Estimates for ideal, clean interfaces

I41md NbP(001) covered by I4/mmm MoSi2(101); ML-r2SCAN+rVV10; W_sep 4.11 J m⁻²
Fm-3m Co2MnSi(211) covered by I4/m Ti4O5(101); ML-r2SCAN+rVV10; W_sep 3.5 J m⁻²
film of Pd(001) on Li2CO3(001); ML-r2SCAN+rVV10 (remark: this method failed a lab check: a work of adhesion's change between two substrates); W_sep 0.55 J m⁻²
Fd-3m PrPt2(110) covered by I4/mmm TaNi2(001); ML-r2SCAN+rVV10; W_sep 3.51 J m⁻²
Pnma Mg2SiO4(100) covered by Fm-3m NbN(100); ML-r2SCAN+rVV10 (remark: this method failed a lab check: work of separation); W_sep 1.3 J m⁻²
I41md TaP(001) covered by Pm-3m Cu3Au(100); ML-r2SCAN+rVV10; W_sep 4.12 J m⁻²
P-6m2 MoC(11-20) on Fm-3m ZrC(100); ML-r2SCAN+rVV10; W_sep 2.55 J m⁻²
Fm-3m ZrO2(111) covered by P63mc GaN(0001)B; ML-r2SCAN+rVV10; W_sep 1.99 J m⁻²